In place of calculations or measurements, all entries below give a machine-learned model's estimate of what the named method would yield. Some random noise has been added.

In ML-predicted r2SCAN, the best-site segregation energy (interface minus semiconductor interior) associated with the Se_Si substitutional defect at the interface between Ti2Pd (relaxed from COD 1522585) and Si(110) (remark: an idealized interface) is -2.81 eV.
At the ML-predicted HSE06 level, the pair binding strength (energy by which the neutral pair lies below its separate neutral constituents) for the Sc interstitial paired with one F atom in place of a host Sb atom at nearest-neighbour distance in GaSb (F-43m) is 1.7 eV.
Based on ML-predicted HSE06, the pair dissociation energy (energy needed to split the neutral pair into isolated neutral defects) for the centre in quartz-type GeO2 resulting from the capture of an interstitial Ag atom by an empty O lattice site is estimated at 2.20 eV.
Modelling one Ge atom in place of a host Si atom at the interface of amorphous Y2O3 on Si(001) (remark: an idealized interface; a learned potential made the glass) with ML-predicted r2SCAN, one finds that the segregation energy (final minus initial energy as the dopant leaves the semiconductor interior for the best interface site) is about 0.0 eV.
Method: ML-predicted HSE06; property: neutral-pair binding energy; structure: a pair of adjacent defects in Si3N4 comprising the Te-on-N substitution and the Zr_Si substitutional defect; value: 0.7 eV.
Based on ML-predicted r2SCAN+rVV10, the interfacial work of separation for the Ag(111)/VN(001) (rock salt structure) stack with an amount of C equivalent to 0.17 ML between the layers (remark: this method has passed no lab check, and failed one on pairs that react) is estimated at 1.27 J/m2.
ML-predicted HSE06 predicts the binding energy (separated minus paired, all defects neutral) for an extra Mn atom between lattice sites and Se occupying one N site side by side in β-Si3N4 to be 0.6 eV.
Q: What is the ML-predicted r2SCAN segregation energy per dopant atom for the Bi_Si substitutional defect at the interface of Sn on SiGe(110) (remark: an idealized interface)? A: -1.3 eV.
